Machine-learning estimates, not calculations

| compound | functional | remark | work of separation per unit area [J/m²] |
|---|---|---|---|
| Fm-3m HfN(100) on Pm-3m TiRe(111) | ML-r2SCAN+rVV10 | - | 3.8 |
| film of cubic Laves phase NdPt$_2$ (110) on γ-Sr$_2$GeSe$_4$ (100) | ML-r2SCAN+rVV10 | this method failed a lab check: work of separation | 1.37 |
| Fm-3m ErSb(100) on F-43m CdSe(100) | ML-r2SCAN+rVV10 | this method failed a lab check: work of separation | 0.95 |
| film of tetragonal MgF$_2$ (110) on cubic BN (110) | ML-r2SCAN+rVV10 | - | 0.58 |
| film of cubic ZrMo$_2$ (110) on β-TeO$_3$ (01$\bar{1}$2) | ML-r2SCAN+rVV10 | this method failed a lab check: work of separation | 8.18 |
| film of hexagonal MnTe (0001) on orthorhombic BaZnOS (011) | ML-r2SCAN+rVV10 | - | 0.66 |
| film of tetragonal Ir$_3$Si (001) on orthorhombic Ta$_3$N$_5$ (110) | ML-r2SCAN+rVV10 | this method failed a lab check: work of separation | 2.59 |
| film of trigonal PtSe$_2$ (0001) on rhombohedral SrSn$_2$As$_2$ (0001) | ML-r2SCAN+rVV10 | - | 0.38 |
| F-43m TiCoSb(110) on P42/nmc HfO2(100) | ML-r2SCAN+rVV10 | - | 1.63 |
| film of rhombohedral RbLuS$_2$ (0001) on tetragonal BaS$_3$ (101) | ML-r2SCAN+rVV10 | - | 0.41 |
| film of hexagonal Tb (0001) on hexagonal ZnO (0001)A | ML-r2SCAN+rVV10 | this method failed a lab check: work of separation | 4.38 |
| film of tetragonal Hf$_3$Te$_2$ (001) on orthorhombic SrCO$_3$ (101) | ML-r2SCAN+rVV10 | this method failed a lab check: work of separation | 0.29 |